Estimates for ideal, clean interfaces

Formula	Method	Remark	W_sep [J m-2]
P(010) [Cmce] on top of SiO2(101) [I-42d]	estimated r2SCAN+rVV10	-	0.95
Sc(0001) on Ta2Si(112) (CuAl2 structure)	estimated r2SCAN+rVV10	this method has passed no lab check, and failed one on pairs that react	3.78
YScO3(001) [Pnma] on top of YCrO3(001) [Pnma]	estimated r2SCAN+rVV10	-	3.48
NbSe2(0001) [P6_3/mmc] on top of PdAs2(100) [Pa-3]	estimated r2SCAN+rVV10	-	0.69
Co(110) [Fm-3m] on top of LaSeF(10-10) [P6_3/mmc]	estimated r2SCAN+rVV10	this method failed a lab check: work of separation	0.48
LaLuO3(100) [Pnma] on top of CaZrO3(100) [Pnma]	estimated r2SCAN+rVV10	-	2.99
ZrC(100) [Fm-3m] on top of ErMg(100) [Pm-3m]	estimated r2SCAN+rVV10	-	2.33
NdSe(100) [Fm-3m] on top of TiS2(0001) [P-3m1]	estimated r2SCAN+rVV10	this method failed a lab check: work of separation	1.6
SrHCl(001) [P4/nmm] on top of CuScO2(11-20) [P6_3/mmc]	estimated r2SCAN+rVV10	-	0.45
LiGa(111) [Fd-3m] on top of La(100) [Fm-3m]	estimated r2SCAN+rVV10	-	1.58
Pm-3n V3Sb(100) on R-3c AlF3(10-14)	estimated r2SCAN+rVV10	this method failed a lab check: work of separation	0.8
KMgF3(100) [Pm-3m] on top of ZnGa2Se4(001) [I-4]	estimated r2SCAN+rVV10	-	0.53
Sm2O2Se(01-11) [P-3m1] on top of SrS2(100) [I4/mcm]	estimated r2SCAN+rVV10	-	0.76
V3Ge(100) [Pm-3n] on top of CuInO2(11-20) [R-3m]	estimated r2SCAN+rVV10	this method failed a lab check: work of separation	3.03
MoC(10-10) [P-6m2] on top of YNiSb(110) [F-43m]	estimated r2SCAN+rVV10	this method failed a lab check: work of separation	3.03
K3Sb(0001) [P6_3/mmc] on top of InVO4(011) [Cmcm]	estimated r2SCAN+rVV10	-	0.92
Pnma NiSi(011) on R-3m ScAlCO(01-12)	estimated r2SCAN+rVV10	this method failed a lab check: work of separation	1.73
Hf(0001) deposited on N-terminated Ta2N(0001)	estimated r2SCAN+rVV10	this method has passed no lab check, and failed one on pairs that react	5.42
C2/m Nb2Se(100) on Im-3m Ta(110)	estimated r2SCAN+rVV10	-	3.44
Hf3Al3C5(0001) [P6_3/mmc] on top of BaNbO3(111) [Pm-3m]	estimated r2SCAN+rVV10	-	2.6
ZrB12(100) [Fm-3m] on top of ThP(100) [Fm-3m]	estimated r2SCAN+rVV10	-	2.38
I4/mmm Ca4As2O(001) on Fm-3m CrN(100)	estimated r2SCAN+rVV10	-	1.11
Cmcm TaB(111) on Fm-3m ScSe(100)	estimated r2SCAN+rVV10	-	1.85
Au(100) [Fm-3m] on top of PdCu3(100) [Pm-3m]	estimated r2SCAN+rVV10	-	3.19